A fitted model's guesses for real and hypothetical materials (not first-principles results)

Q: What does ML-r2SCAN+rVV10 give for amorphous As68Ge18Te14 (remark: a learned potential made the glass)?
A: The density ρ is 5.03 g cm⁻³.

Q: What does ML-r2SCAN+rVV10 give for a-Si-Se-Hf (29 at.% Se and 15 at.% Hf, balance Si) (remark: a learned potential made the glass)?
A: The density ρ is 4.89 g cm⁻³.